Learned estimates of DFT results for materials that may not exist

Crystal & Symmetry & Theory & ε$_{inf}$ \\
\hline
Zn$_{20}$W$_{6}$ON$_{24}$Te & P3, no. 143 & ML-r2SCANh & 5.9 \\